| formula | symmetry | functional | electronic contribution to the dielectric constant |
|---|---|---|---|
| Bi1 In1 Te3 | Pnma | ML-r2SCAN and r2SCAN+rVV10 | 13.6 |